Rough figures, taken from calculations and perturbed at random

According to approximate HSE06, Ta on Hf's site next to a vacancy of Zr in Hf0.5Zr0.5O2 in hafnia's polar orthorhombic form, with Hf and Zr in alternate (001) planes (remark: Ta_Hf–v_Zr can rearrange into a lower defect; v_Zr can rearrange into a lower defect) has a pair binding energy at total charge -1 of 0.42 eV.
At the approximate HSE06 level, a nearest-neighbor pair of a H interstitial and substitutional Sn on the In sublattice in crystalline InGaZnO4, with Ga and Zn ordered in rows shows a binding energy (Fermi level at the valence band's top) of -0.42 eV.